Learned estimates of DFT results for possibly hypothetical materials.

| crystal | method | remark | work of separation W_sep [J/m²] |
|---|---|---|---|
| Al(111)/Mo2N(101) interface | ML-r²SCAN+rVV10 | this method failed a lab check | 3.15 |
| Au(111)/La2SiO5(100) interface | ML-r²SCAN+rVV10 | this method failed a lab check | 0.76 |
| K(110)/PbF2(110) interface | ML-r²SCAN+rVV10 | this method failed a lab check | 0.71 |
| Ba(110) on Si-ended La2SiO5(010) (X1 oxyorthosilicate structure) | ML-r²SCAN+rVV10 | this method failed a lab check | 0.87 |
| Nb(110) on N-ended TaN(0001) (tungsten carbide structure) | ML-r²SCAN+rVV10 | this method failed a lab check | 6.29 |
| AgMg(110)/RuO2(100) interface | ML-r²SCAN+rVV10 | this method failed a lab check | 2.79 |
| Sn(100)/N-ended Ta2N(0001) interface | ML-r²SCAN+rVV10 | this method failed a lab check | 0.94 |
| NiAl(110) on Sb2O3(100) (valentinite structure) | ML-r²SCAN+rVV10 | this method failed a lab check | 0.40 |